Machine-learning estimates, not calculations

crystal & method & remark & result \\
\hline
Ti$_3$O(0001)/indium monoselenide (0001) [P6$_3$/mmc] & ML-predicted r²SCAN+rVV10 & this method failed a lab check: work of separation & ideal work of separation (W$_{sep}$) 2.5 J m-2 \\
ruthenium aluminide (110)/copper germanium sulfide (010) & ML-predicted r²SCAN+rVV10 & this method failed a lab check: work of separation & ideal work of separation (W$_{sep}$) 2.5 J m-2 \\
P6/mmm YCu5(0001) on Fm-3m AcH2(111) & ML-predicted r²SCAN+rVV10 & - & ideal work of separation (W$_{sep}$) 1.9 J m-2 \\
indium fluoride (11-20)/tungsten diselenide (0001) & ML-predicted r²SCAN+rVV10 & - & ideal work of separation (W$_{sep}$) 0.3 J m-2 \\
ruthenium dioxide (110)/Ni$_3$Sn$_4$(001) & ML-predicted r²SCAN+rVV10 & - & ideal work of separation (W$_{sep}$) 2 J m-2 \\
titanium aluminide (101) coating on lanthanum scandate (001) & ML-predicted r²SCAN+rVV10 & this method failed a lab check: a work of adhesion's change between two substrates & separation work 1.7 J m-2 \\
gallium(010) coating on corundum-structured alumina(0001) & ML-predicted r²SCAN+rVV10 & this method failed a lab check: a work of adhesion's change between two substrates & separation work 0.9 J m-2 \\
bismuth(01-15)/iron monoboride (001) & ML-predicted r²SCAN+rVV10 & - & ideal work of separation (W$_{sep}$) 1.5 J m-2 \\